Surrogate-model predictions

Calculations on Nb(110) on YPO4(100) (zircon structure) with ML-estimated r2SCAN+rVV10 (remark: this method failed a lab check: a work of adhesion's change between two substrates) yield a W_sep of 1.2 J m-2.
With ML-estimated r2SCAN+rVV10, we obtain for the YPd3 (100)/trigonal La2O3 (0001) interface (remark: this method failed a lab check: work of separation) a W_sep of 1.25 J m-2.
With ML-estimated r2SCAN+rVV10, we obtain for the HfTe2 (0001)/NbAs (103) interface a W_sep of 0.49 J m-2.
With ML-estimated r2SCAN+rVV10, we obtain for the NiSi2 (111)/IrO2 (110) interface a W_sep of 3.28 J m-2.
Calculations on the Ta2Ni (110)/WS2 (0001) interface with ML-estimated r2SCAN+rVV10 (remark: this method failed a lab check: work of separation) yield a W_sep of 1.62 J m-2.
With ML-estimated r2SCAN+rVV10, we obtain for the CuAu3 (100)/Cu2MgSiSe4 (010) interface (remark: this method failed a lab check: work of separation) a W_sep of 1.14 J m-2.
Calculations on the In (001)/trigonal La2O3 (01-11) interface with ML-estimated r2SCAN+rVV10 (remark: this method failed a lab check: work of separation) yield a W_sep of 0.6 J m-2.
Calculations on the Ca4P2O (001)/BaMg2P2 (0001) interface with ML-estimated r2SCAN+rVV10 yield a W_sep of 0.91 J m-2.
With ML-estimated r2SCAN+rVV10, we obtain for the Ir3Ge7 (100)/Ta (110) interface a W_sep of 3.73 J m-2.
With ML-estimated r2SCAN+rVV10, we obtain for the RbErO2 (0001)/LaYO3 (100) interface a W_sep of 0.26 J m-2.
Calculations on the Ta5B6 (010)/ErSb (100) interface with ML-estimated r2SCAN+rVV10 yield a W_sep of 2.26 J m-2.
With ML-estimated r2SCAN+rVV10, we obtain for the LaZn5 (10-10)/NdSF (001) interface (remark: this method failed a lab check: work of separation) a W_sep of 1.43 J m-2.
With ML-estimated r2SCAN+rVV10, we obtain for the TiIr3 (100)/YAg (100) interface a W_sep of 4.6 J m-2.
Calculations on the TiSi2 (001) [Fddd]/CaS (100) interface with ML-estimated r2SCAN+rVV10 (remark: this method failed a lab check: work of separation) yield a W_sep of 0.96 J m-2.
Calculations on the TbMg (110)/In2S3 (001) interface with ML-estimated r2SCAN+rVV10 (remark: this method failed a lab check: work of separation) yield a W_sep of 2.16 J m-2.
With ML-estimated r2SCAN+rVV10, we obtain for the Ti3InN (110)/tetragonal PbTiO3 (100) interface (remark: this method failed a lab check: work of separation) a W_sep of 3.47 J m-2.
Calculations on the Cu2GeTe3 (010)/Th3N4 (0001) interface with ML-estimated r2SCAN+rVV10 (remark: this method failed a lab check: work of separation) yield a W_sep of 0.85 J m-2.
Calculations on the HfW2 (111)/Sb2Te2Se (0001) interface with ML-estimated r2SCAN+rVV10 (remark: this method failed a lab check: work of separation) yield a W_sep of 2.67 J m-2.
With ML-estimated r2SCAN+rVV10, we obtain for the hexagonal La (0001)/HoNiSb (110) interface (remark: this method failed a lab check: work of separation) a W_sep of 2.17 J m-2.
With ML-estimated r2SCAN+rVV10, we obtain for Pm-3m VTc(110) on Cmcm ScGe(010) a W_sep of 3.07 J m-2.
Calculations on P-3m1 Ni2In3(01-11) on Fm-3m NiSi2(110) with ML-estimated r2SCAN+rVV10 yield a W_sep of 1.86 J m-2.
Calculations on Pnma PtSi(100) on Pmmn Ag3Sn(100) with ML-estimated r2SCAN+rVV10 yield a W_sep of 2.11 J m-2.
Calculations on the ZrTe2 (0001)/Sr2PdO3 (001) interface with ML-estimated r2SCAN+rVV10 (remark: this method failed a lab check: work of separation) yield a W_sep of 0.51 J m-2.
With ML-estimated r2SCAN+rVV10, we obtain for F-43m VFeSb(110) on C2/m Al2O3(100) a W_sep of 0.63 J m-2.